Machine-learning estimates, not calculations

Calculations on BaAg5(0001) on an Au(100) substrate with estimated r2SCAN+rVV10 yield a work of separation of 2.41 J m⁻².

Calculations on PdAs2(111) on an Os(0001) substrate with estimated r2SCAN+rVV10 yield a work of separation of 3.37 J m⁻².

With estimated r2SCAN+rVV10, we obtain for PbBr2(001) on an YCuS2(100) substrate a work of separation of 0.48 J m⁻².

Calculations on TiS3(001) on a ZnGa2O4(110) substrate with estimated r2SCAN+rVV10 yield a work of separation of 0.36 J m⁻².

Calculations on ErSb(100) on a TaNi3(010) substrate with estimated r2SCAN+rVV10 yield a work of separation of 3.33 J m⁻².

Calculations on Pt(100) on an Ir(110) substrate with estimated r2SCAN+rVV10 yield a work of separation of 4.85 J m⁻².

Calculations on Cmcm NiB(010) on Fm-3m NdSe(100) with estimated r2SCAN+rVV10 yield a work of separation of 2.07 J m⁻².

Calculations on a La(111)/rock salt-structured CaO(001) stack with estimated r2SCAN+rVV10 (remark: this method failed a lab check: a work of adhesion's change between two substrates) yield a work of separation of 0.84 J m⁻².

Calculations on YGa2(10-11) on a SrZn2P2(0001) substrate with estimated r2SCAN+rVV10 (remark: this method failed a lab check: work of separation) yield a work of separation of 1.33 J m⁻².

With estimated r2SCAN+rVV10, we obtain for Lu(10-11) on a Zr5Al3C(10-11) substrate a work of separation of 3.02 J m⁻².

Calculations on P4/mmm CoPt(100) on P63/mmc Ru2B3(10-10) with estimated r2SCAN+rVV10 yield a work of separation of 4.04 J m⁻².

Calculations on Pd3Te2(010) on a SmSI(0001) substrate with estimated r2SCAN+rVV10 (remark: this method failed a lab check: work of separation) yield a work of separation of 0.32 J m⁻².